Surrogate-model predictions

When bcc Nb(110)/CsCl-type LiTl(110) is calculated with ML-estimated r²SCAN+rVV10, the work of separation per unit area is 2.11 J/m2.
When monoclinic Nb6C5(110)/trigonal Ge2Sb2Te5(0001) is calculated with ML-estimated r²SCAN+rVV10 (remark: this method failed a lab check: work of separation), the work of separation per unit area is 1.92 J/m2.
When Pm-3m ScPd3(110) on I4/mcm TiSb2(112) is calculated with ML-estimated r²SCAN+rVV10, the work of separation per unit area is 2.85 J/m2.
When orthorhombic BaPdS2(110)/hexagonal BN(0001) is calculated with ML-estimated r²SCAN+rVV10, the work of separation per unit area is 0.3 J/m2.